Learned estimates of DFT results for real and hypothetical materials (not simulated directly):

ML-r2SCAN run on HfTaC (space group Pnma) finished: interband ε2 (0.75 eV) = 25.7
ML-r2SCAN run on monoclinic Ta₂Ga₂Al (space group C2/c) finished: interband ε2 (0.75 eV) = 34.6
ML-r2SCAN run on monoclinic Cu₆RhSi₂ (space group C2/m) finished: interband ε2 (0.75 eV) = 41.7
ML-r2SCAN run on trigonal Y₃NiIr₂In₃ (space group P3̄m1) finished: interband ε2 (0.75 eV) = 55
ML-r2SCAN run on hexagonal Ba₄ZnPN₂ (space group P6̄m2) finished: interband ε2 (0.75 eV) = 3.03
ML-r2SCAN run on tetragonal Ca₂IrRh₄Ga₃ (space group P4̄m2) finished: interband ε2 (0.75 eV) = 54
ML-r2SCAN run on rhombohedral BaAgPd₂ (space group R3m) finished: interband ε2 (0.75 eV) = 12.2
ML-r2SCAN run on La2Rh4CuSb3 (space group P-4m2) finished: interband ε2 (0.75 eV) = 36.5
ML-r2SCAN run on monoclinic Sc₂V₃Si₄ (space group P2₁/c) finished: interband ε2 (0.75 eV) = 39.9
ML-r2SCAN run on monoclinic Ag₈RhSi₂ (space group C2/m) finished: interband ε2 (0.75 eV) = 53
ML-r2SCAN run on tetragonal U₂RuSn₈ (space group P4/mmm) finished: interband ε2 (0.75 eV) = 59
ML-r2SCAN run on rhombohedral RhAuGe₂ (space group R3̄m) finished: interband ε2 (0.75 eV) = 21.4
ML-r2SCAN run on orthorhombic Pd₈CuGa₂ (space group Immm) finished: interband ε2 (0.75 eV) = 58
ML-r2SCAN run on hexagonal LaRhTe (space group P6₃/mmc) finished: interband ε2 (0.75 eV) = 5.02
ML-r2SCAN run on orthorhombic ordered Sr₀.₅Ca₀.₅Cu₅ (space group Pmmm) finished: interband ε2 (0.75 eV) = 40.8
ML-r2SCAN run on tetragonal La₅V₂CuAs₆N (space group I4/mmm) finished: interband ε2 (0.75 eV) = 12.0
ML-r2SCAN run on cubic SrPd₃Sb₃ (space group Pm3̄n) finished: interband ε2 (0.75 eV) = 48.0
ML-r2SCAN run on tetragonal ScIr₂Pd (space group P4/mmm) finished: interband ε2 (0.75 eV) = 51.1
ML-r2SCAN run on cubic Au₂AgSn (space group Fm3̄m) finished: interband ε2 (0.75 eV) = 26.6
ML-r2SCAN run on rhombohedral Zr₃TcAsNO (space group R32) finished: interband ε2 (0.75 eV) = 31.3
ML-r2SCAN run on orthorhombic TiMoY (space group Pnma) finished: interband ε2 (0.75 eV) = 52
ML-r2SCAN run on tetragonal AuFe₂Rh₃ (space group P4/mmm) finished: interband ε2 (0.75 eV) = 31.5
ML-r2SCAN run on orthorhombic AuSc₂Al₆ (space group Pmmm) finished: interband ε2 (0.75 eV) = 40.4
ML-r2SCAN run on tetragonal PdMn₅In₄ (space group P4/mmm) finished: interband ε2 (0.75 eV) = 40.0